Machine-learning estimates for materials that may not exist.

We ran an ML model of a dielectric-dependent hybrid with spin–orbit coupling on β-Al₁.₂₅In₀.₂₅Ga₀.₅O₃/β-AlₓIn₁₋ₓGaO₃ (x = 0.75) on a (001) β-AlIn₀.₂₅Ga₀.₇₅O₃ substrate (remark: this method failed a lab check) and found that its electron barrier from the first layer into the second is -0.2 eV. When KNbO₃/LaGaₓSc₁₋ₓO₃ (x = 0.5) on a (001) LaScO₃ substrate is calculated with an ML model of a dielectric-dependent hybrid with spin–orbit coupling (remark: this method failed a lab check), the electron barrier from the first layer into the second is 3.4 eV. When LaAlₓY₁₋ₓO₃ (x = 0.25)/BaₓCa₁₋ₓZrO₃ (x = 0.5) on a (001) CaZrO₃ substrate is calculated with an ML model of a dielectric-dependent hybrid with spin–orbit coupling (remark: this method failed a lab check), the electron barrier from the first layer into the second is -1.7 eV. We ran an ML model of a dielectric-dependent hybrid with spin–orbit coupling on KNbO₃/KNbO₃ on a (001) BiSc₀.₂₅In₀.₇₅O₃ substrate (remark: this method failed a lab check) and found that its electron barrier from the first layer into the second is -0.1 eV.